Machine-learning estimates, not calculations

ML-predicted HSE06 predicts that Ge on In's site next to P on In's site in bixbyite In2O3 (space group Ia-3) has an association energy for (Ge_{In}-P_{In})[+1] from Ge_{In}[+1] + P_{In}[0] (positive = bound) of 0.36 eV. ML-estimated HSE06 gives O on Sb's site next to interstitial Be in zinc-blende GaSb (space group F-43m) an association energy for (O_{Sb}-Be_{i})[-1] from O_{Sb}[-1] + Be_{i}[0] (positive = bound) of 1.12 eV. ML-estimated HSE06 gives the complex formed by substitutional F on the C site and substitutional Sc on the C site (F_{C}–Sc_{C}) in 4H-carborundum an association energy for (F_{C}-Sc_{C})[+4] from F_{C}[+3] + Sc_{C}[+1] (positive = bound) of 0.35 eV. estimated HSE06 gives Cu on Ge's site next to Ti on Ge's site in diamond-cubic Ge (space group Fd-3m) an association energy for (Cu_{Ge}-Ti_{Ge})[-3] from Cu_{Ge}[-3] + Ti_{Ge}[0] (positive = bound) of 0.12 eV. surrogate HSE06 predicts that the complex formed by substitutional Cu on the La site and substitutional I on the O site (Cu_{La}–I_{O}) in A-type lanthanum sesquioxide has an association energy for (Cu_{La}-I_{O})[+5] from Cu_{La}[+1] + I_{O}[+4] (positive = bound) of 2.28 eV. ML-HSE06 predicts that the complex formed by an In monovacancy and Be at an interstitial site (V_{In}–Be_{i}) in InGaZnO4 (indium gallium zinc oxide) (space group P2/m) (an ordered alloy) has an association energy for (V_{In}-Be_{i})[0] from V_{In}[-2] + Be_{i}[+2] (positive = bound) of 3.78 eV. ML-predicted HSE06 gives Fe on Si's site next to In on Si's site in diamond cubic Si (space group Fd-3m) an association energy for (Fe_{Si}-In_{Si})[-1] from Fe_{Si}[0] + In_{Si}[-1] (positive = bound) of 0.24 eV. estimated HSE06 gives the complex formed by substitutional Sr on the Zn site and substitutional Ti on the Zn site (Sr_{Zn}–Ti_{Zn}) in wurtzite zinc monoxide (space group P63mc) an association energy for (Sr_{Zn}-Ti_{Zn})[+2] from Sr_{Zn}[0] + Ti_{Zn}[+2] (positive = bound) of 0.17 eV.